Machine-learning estimates for real and hypothetical materials:

| Formula | Symmetry | Theory | Predicted bandgap [eV] |
|---|---|---|---|
| hexagonal LuZnHfN3 | P6_3mc, No. 186 | ML-hybrid DFT (HSE06) | 2.4 |
| monoclinic Sr2GeTe2S2 | P2_1/m, No. 11 | ML-hybrid DFT (HSE06) | 1.1 |
| monoclinic PbSnSSe3 | C2/c, No. 15 | ML-hybrid DFT (HSE06) | 0.8 |
| monoclinic LaCo2As3 | C2/c, No. 15 | ML-hybrid DFT (HSE06) | 0.0 |
| triclinic V2TiO7 | P-1, No. 2 | ML-HSE06+D3 | 3.3 |
| SrGe2F6 | C2/m | ML-hybrid DFT (HSE06) | 5.2 |
| BaGe2Te5 | Fd-3m | ML-hybrid DFT (HSE06) | 0.8 |
| tetragonal BiRhTeO6 | P-4, No. 81 | ML-hybrid DFT (HSE06) | 2.6 |
| tetragonal Ca2ScAgS4 | I4/mmm, No. 139 | ML-G0W0 with spin-orbit coupling | 1.5 |
| MnGa4O8 | C2/m | ML-hybrid DFT (HSE06) | 3.5 |
| orthorhombic BiNb3Se4Br4 | Amm2, No. 38 | ML-hybrid DFT (HSE06) | 0.8 |
| triclinic C20H22N8Os | P-1, No. 2 | ML-hybrid DFT (HSE06) | 3.2 |
| FrK5F6 | C2/m | ML-hybrid DFT (HSE06) | 7.6 |
| tetragonal NaNbO3 | P4_2/mmc, No. 131 | ML-hybrid DFT (HSE06) | 3.0 |
| triclinic KNaMg2O4 | P1, No. 1 | ML-hybrid DFT (HSE06) | 4.3 |
| ZnIn2Pb6O13 | P41 | ML-DD-RSH-CAM with spin-orbit coupling | 2.5 |
| triclinic Si16H12F3NO3 | P-1, No. 2 | ML-hybrid DFT (HSE06) | 2.8 |
| ZrTi3O8 | P2 | ML-hybrid DFT (HSE06) | 4.3 |
| Ga3Si5Ag10Te15Ir2 | Pmmm | ML-hybrid DFT (HSE06) | 0.0 |
| trigonal Zn26SnTe27 | P3m1, No. 156 | ML-hybrid DFT (HSE06) | 1.4 |
| monoclinic CdMgTe2 | C2/m, No. 12 | ML-hybrid DFT (HSE06) | 1.4 |
| monoclinic Sn2Ti3O8 | C2/m, No. 12 | ML-HSE06+D3 | 2.1 |
| Ag2HgS2 | P21/c | ML-G0W0 with spin-orbit coupling | 1.3 |
| Tl3MoBrF5 | C2/m | ML-hybrid DFT (HSE06) | 2.8 |